The numbers that follow are not calculations or measurements: all are machine-learned estimates of what the specified method would give. Some random noise has been added.

In this work, the binding energy (separated minus paired, all defects neutral) for the W-on-B substitution as a nearest neighbour of substitutional Zr on the B site in cubic BN at the ML-HSE06 level is 0.0 eV.
This section concerns a pair of adjacent defects in bulk 2H-MoS2 comprising the Ru_i defect and the C-on-S substitution, whose neutral-state binding energy in ML-HSE06 is 2.3 eV.
Within ML-HSE06, the neutral-pair binding energy (positive when the pair is more stable than its separate neutral parts) for a single Y atom replacing Ge and substitutional Nb in adjacent positions in the Ge (Fd-3m) lattice comes to 2.91 eV.
With the ML-r2SCAN functional, the work of separation after relaxation for an interface holding H at an areal density of 11.4 nm^-2 between Au(001) and TaB(101) (CrB structure) (remark: not checked against measurements) works out to about 1.2 J/m2.
When a pair of adjacent defects in Si (Fd-3m) comprising interstitial O and one Ti atom in an interstitial position is treated with ML-HSE06, the neutral binding energy (referenced to the two isolated neutral defects, positive if pairing is favoured) is 0.5 eV.
The table lists the ML-r2SCAN work of separation for the Sn(100)/β-YF3-type YF3(010) stack with 12.7 P atoms per square nanometre between the layers (remark: not checked against measurements) as 0.1 J/m².
ML-HSE06 binding energy (separated minus paired, all defects neutral) for the nearest-neighbour configuration of a single Si atom replacing As and one Mn atom in place of a host Al atom in zinc-blende AlAs: 1.0 eV.
For the Br-on-O substitution in the first coordination shell of an extra N atom between lattice sites in bixbyite Sc2O3 (remark: all defects neutral), we find the ML-HSE06 binding energy to be 3.2 eV.
